1. Cu in Fm-3m, dilute Ta solute: ML-r2SCAN meta-GGA heat of solution ΔH_sol from the pure element 1.39 eV
2. La5Mg4Pd in P4/mmm: ML-r2SCAN meta-GGA K_0 38.1 GPa
3. Al3Lu on amorphous HfO2: ML-r2SCAN meta-GGA (remark: a learned potential made the glass) unrelaxed work of adhesion 2.34 J m-2
4. rhombohedral MnNa₂Nb₂O₅ in R3m, #160, Be replacing Mn: ML-r²SCAN with HSE06 band edges (remark: further charges may be stable) (−1/0) CTL above the VBM 1.45 eV
5. orthorhombic PS₄Zr₅ (0 1 3) in Immm, #71: ML-r2SCAN meta-GGA work function φ 3.29 eV
6. (Bi₂O₃)₀.₆(Ta₂O₅)₀.₄ glass: ML-r²SCAN with HSE06's shift (remark: a learned potential made the glass; this method failed a lab check) estimated Tauc optical gap 3.81 eV
7. (La₂O₃)₀.₆₈₁(ZrO₂)₀.₃₁₉ glass: ML-r²SCAN+rVV10 (remark: a learned potential made the glass) ρ 6.10 g cm⁻³
8. cubic O₁₆RuZr₇ in F-43m, #216: ML-DFT (PBEsol) formation enthalpy -3.18 eV per atom
9. rhombohedral zinc fluorogermanate in R-3, #148: ML-r2SCAN meta-GGA formation enthalpy -2.66 eV per atom
10. BaNa13Bi5 in P21/m: ML-r²SCAN and r²SCAN+rVV10 static k value 20.1
11. (Ga₂O₃)₀.₇₈₆(MgO)₀.₂₁₄ glass: ML-HSE06 hybrid DFT (remark: a learned potential made the glass) estimated band gap including tail states 4.10 eV
12. monoclinic ClPa₃Se₄ in C2/c, #15: ML-r²SCAN+rVV10 estimated VBM–CBM gap 0.00 eV
13. CdAu2GeO4 in I-42d, (110) surface: ML-r2SCAN meta-GGA ionization potential 6.07 eV
14. P42/nmc HfO2(001) on Pnma Ca2SiO4(100): ML-r²SCAN+rVV10 (remark: this method failed a lab check) W_sep 1.15 J m-2
15. P2₁2₁2₁ ZnO₂H₂(101)/P6₃/mmc BaAgSb(10-10) heterojunction: ML-r²SCAN+rVV10 with HSE06 band edges valence band offset ΔE_v (positive if lower in BaAgSb) -4.28 eV
16. Pnnm RuSb₂(110)/Pm-3m SrTiO₃(100): ML-r²SCAN+rVV10 (remark: this method failed a lab check) W_sep 0.56 J m-2
17. Ti₃Pt/AlP(001): ML-r²SCAN with HSE06 band edges (remark: this method failed a lab check) n-type barrier height 0.48 eV
18. CuZn(110) on SrO(110): ML-r²SCAN+rVV10 with HSE06 band edges n-type barrier height 1.69 eV
19. tetragonal Fe₄SnTa (1 0 4) in I4mm, #107: ML-RPBE CH₃ adsorption energy (RPBE) 0.28 eV
20. tetragonal CaIn₂Rh₂ (1 1 0) in P4/mbm, #127: ML-r2SCAN meta-GGA work function φ 3.18 eV
21. Hf₁₇Se₈₃ glass (at.%): ML-r²SCAN+rVV10 (remark: a learned potential made the glass) ρ 5.47 g cm⁻³
22. monoclinic Fe₄Mn₃Nb₂ (0 1 0) in P2₁/c, #14: ML-r2SCAN meta-GGA work function φ 4.09 eV
23. TaS₂/1L ZrSe₃ junction: ML-r²SCAN+rVV10 with HSE06 band edges (remark: this method failed a lab check) n-type barrier height 1.10 eV
24. Ge₂₁Te₁₀Se₆₉ glass (at.%): ML-r²SCAN+D3 (remark: a learned potential made the glass) ΔE_form -0.09 eV per atom
25. trigonal Ga₄O₉V₂ in P-3c1, #165: ML-r²SCAN+U α_V/3 at 300 K 7.4 ppm/°C
26. monoclinic As₂CaO₈V in C2/m, #12: ML-r²SCAN+U estimated VBM–CBM gap 1.54 eV
27. Cd₀.₃₇₅Mg₀.₆₂₅S₀.₁₈₇₅Te₀.₈₁₂₅–CdTe heterointerface on CdSe₀.₀₆₂₅Te₀.₉₃₇₅(001): ML-HSE06+SOC (remark: this method failed a lab check) conduction band offset ΔE_c (positive if lower in Cd₀.₃₇₅Mg₀.₆₂₅S₀.₁₈₇₅Te₀.₈₁₂₅) -0.35 eV
28. rhombohedral B₁₈C₂Ti₁₁ (01-12) in R-3m, #166: ML-r2SCAN meta-GGA surface energy σ 3.27 J m-2
29. Sc₂Pt/4H-SiC(0001): ML-r2SCAN meta-GGA specific interfacial energy 1.24 J m-2
30. P6₃mc KSnAs(10-10)/R-3m NaInS₂(10-11): ML-r²SCAN+rVV10 (remark: this method failed a lab check) W_sep 0.57 J m-2
31. monoclinic O₄RhTa in P2/c, #13: ML-r2SCAN meta-GGA Tr(κ_L)/3 of the isotopically pure material at 300 K (BTE, r2SCAN functional) 17.9 W/mK
32. hexagonal GeN₄Sc₄SiTi₂ in P6₃/mmc, #194: ML-r2SCAN meta-GGA formation enthalpy -1.60 eV per atom